Estimated by a model fitted to DFT

When Si(O)-Ba(Hf) in m-HfO2 is calculated with surrogate hybrid DFT (HSE06) (remark: shallow levels aren't counted), the transition level above valence band (+6/+4) is 0.65 eV.
We ran ML-estimated DFT (r2SCAN) on arsenic hopping between interstitial positions in TiO2 [P42/mnm] (rutile, 1+ charge state) and found that its migration barrier is 0.92 eV.
When S(i)-Co(i) in 2H-MoS2 [P63/mmc] is calculated with estimated hybrid DFT (HSE06), the binding energy (positive if they attract) (between neutral defects) is 0.6 eV.
When Ni(i)-Sn(Zn) in ZnO is calculated with estimated hybrid DFT (HSE06), the binding energy (positive if they attract) (between neutral defects) is 0.54 eV.
When Sb(Sn)-As(O) in rutile SnO2 [P42/mnm] is calculated with ML-estimated hybrid DFT (HSE06) (remark: shallow levels aren't counted), the transition level above valence band (+6/+4) is 0.8 eV.
When O on Hf's site next to interstitial Co in HfSiO4 [I41/amd] is calculated with ML-hybrid DFT (HSE06), the binding energy (positive if they attract) (O_Hf(0) + Co_i(+1) → O_Hf–Co_i(+1)) is 3.02 eV.
When Ni migration by the interstitial mechanism in Si [Fd-3m] (diamond-cubic, charge +1) is calculated with ML-predicted hybrid DFT (HSE06), the migration barrier is 0.22 eV.
We ran surrogate DFT (r2SCAN) on zinc hopping between interstitial positions in ZrSiO4 [I41/amd] (zircon-type, neutral charge state) and found that its migration barrier is 0.33 eV.
When the vanadium interstitial adjacent to the nitrogen interstitial in argutite (GeO2) is calculated with ML-hybrid DFT (HSE06), the binding energy (positive if they attract) (N_i(-1) + vanadium_i(+1) → N_i–vanadium_i(0)) is 2.03 eV.
We ran surrogate hybrid DFT (HSE06) on N(i)-Se(N) in AlN and found that its binding energy (positive if they attract) (between neutral defects) is 3.58 eV.
We ran surrogate hybrid DFT (HSE06) on W(i)-Fe(i) in tungstenite (WS2) [P63/mmc] (remark: shallow levels aren't counted) and found that its transition level above valence band (0/-1) is 1.47 eV.
We ran estimated hybrid DFT (HSE06) on V(Si)-K(Si) in quartz (SiO2) [P3221] (remark: shallow levels aren't counted) and found that its transition level above valence band (-2/-3) is 4.06 eV.